| Crystal | Space group | Case | Functional | Remark | Result |
|---|---|---|---|---|---|
| KCOAs | Pca2$_{1}$ | - | ML-DFT (r2SCAN) | without LO-TO splitting | highest phonon wavenumber at q = 0 (without LO–TO splitting) 2013 cm-1 |
| GaSb$_{0.0625}$As$_{0.9375}$/Al$_{0.6875}$Ga$_{0.3125}$As$_{0.875}$P$_{0.125}$ on a (001) GaP$_{0.6875}$Sb$_{0.3125}$ substrate | - | - | ML-HSE06 with spin–orbit coupling | this method failed a lab check | CBM of Al$_{0.6875}$Ga$_{0.3125}$As$_{0.875}$P$_{0.125}$ relative to GaAs$_{0.9375}$Sb$_{0.0625}$ 0.24 eV |
| Zn$_{3}$CdO$_{4}$ | I4/mmm | (100) surface plane | ML-DFT (r2SCAN) | - | specific surface energy 0.71 J/m2 |
| Ti$_{74}$B$_{22}$Zr$_{4}$ glass | - | - | ML-DFT (r2SCAN) | a learned potential made the glass | formation energy -0.15 eV/atom |
| C4H6AgN3 | I-42d | - | ML-hybrid DFT (HSE06) | - | predicted energy band gap 4.46 eV |
| La(111) on SrMoO4(112) (scheelite structure) | - | - | ML-r2SCAN+rVV10 with HSE06 band edges | - | Schottky barrier height for electrons 0.57 eV |
| Bi$_{2}$Te$_{2}$S | R$\bar{3}$m | Bi/Te site exchange, charge: 0 | ML-r2SCAN+rVV10 | - | swap energy ΔE$_{swap}$ for two nearby atoms 1.64 eV |
| ThZr5N5 | C2/m | - | ML-DFT (PBEsol) | - | predicted energy band gap 0.00 eV |
| Ir$_{3}$Hf/HfO$_{2}$, with 7 O/nm² at the interface | - | - | ML-DFT (r2SCAN) | a learned potential made the glass; this method failed a lab check | effective metal work function 5.10 eV |
| aluminium | I4/mmm | dilute Bi dopant | ML-DFT (r2SCAN) | - | heat of solution ΔH$_{sol}$ from the pure element 1.81 eV |
| Co$_{74}$Ta$_{20}$Ga$_{6}$ glass | - | - | ML-DFT (r2SCAN) | a learned potential made the glass | material density 11.32 g/cc |
| Al$_{2}$O$_{3}$–SiO$_{2}$–Ta$_{2}$O$_{5}$ glass (45.8 mol% Al$_{2}$O$_{3}$, 47.3 mol% SiO$_{2}$, 6.9 mol% Ta$_{2}$O$_{5}$) | - | - | ML-hybrid DFT (HSE06) | a learned potential made the glass | predicted gap with tail states 5.30 eV |